* amorphous Ta<sub>0.7</sub>Hf<sub>0.3</sub>O<sub>2.35</sub> in contact with Ge: ML-r2SCAN with hybrid band edges (remark: a learned potential made the glass; this method failed a lab check) electron barrier height 1.87 eV
* junction between Zn<sub>0.8125</sub>Mg<sub>0.1875</sub>S<sub>0.125</sub>Se<sub>0.875</sub> and GaAsP (P content 18.75%) on a (001) GaAs substrate: ML-HSE06 with spin–orbit coupling (remark: this method failed a lab check) VBO (Zn<sub>0.8125</sub>Mg<sub>0.1875</sub>S<sub>0.125</sub>Se<sub>0.875</sub> − GaAs<sub>0.8125</sub>P<sub>0.1875</sub>) -1.07 eV
* RaZr<sub>2</sub>O<sub>5</sub> [I-42m, No. 121]: ML-r2SCANh (remark: without LO-TO splitting) highest phonon wavenumber at q = 0 (without LO–TO splitting) 756 cm^-1
* BaScMnO<sub>6</sub> [P312, No. 149]: ML-r2SCAN predicted band gap 0.34 eV
* Hg3ZnS4 [P-43m], La on Hg's site: ML-r2SCAN+rVV10 with HSE06 band edges (remark: further charges may be stable) (+1/0) level relative to the valence band maximum 1.01 eV
* amorphous S52As29Se19: ML-r2SCAN+rVV10 (remark: a learned potential made the glass) density 3.23 g/cc
* HoIn<sub>3</sub>(100) [Pnma, No. 62]: ML-r2SCAN work function Φ 3.96 eV
* CaY4Mg12Al2 [P21/c], (11-3) surface: ML-r2SCAN surface energy per unit area 0.92 J m⁻²
* Sm<sub>2</sub>Hf<sub>2</sub>O<sub>5</sub>Se<sub>2</sub> [I4/mmm, No. 139]: ML-r2SCAN (remark: without LO-TO splitting) highest phonon wavenumber at q = 0 (without LO–TO splitting) 870 cm^-1
* bcc Nb(110)/zinc-blende ZnTe(110) interface: ML-r2SCAN+rVV10 with HSE06 band edges (remark: this method failed a lab check) n-type SBH 0.67 eV
* Be<sub>2</sub>V<sub>4</sub>ZnNiO<sub>14</sub> [P2<sub>1</sub>, No. 4]: ML-r2SCAN+U and HSE06 static ε<sub>r</sub> 8.2
* Y on c-BN(110): ML-r2SCAN with HSE06 band edges (remark: this method failed a lab check) n-type SBH 2.96 eV
* LiMg<sub>10</sub>GaTe<sub>10</sub>Se<sub>2</sub> [I-42m, No. 121]: ML-HSE06+D3 predicted band gap 2.70 eV
* MnZr<sub>6</sub>I<sub>12</sub>(3-1-24) [R-3, No. 148]: ML-r2SCAN S adsorption energy (r2SCAN) -1.43 eV
* ML MoSi<sub>2</sub>N<sub>4</sub> on a Pt(100) electrode: ML-r2SCAN+rVV10 energy per unit area to separate the interface into unrelaxed slabs 0.58 J m⁻²
* Rb<sub>3</sub>SrHfPS<sub>7</sub>(120) [Pca2<sub>1</sub>, No. 29]: ML-r2SCAN VBM depth below vacuum 4.14 eV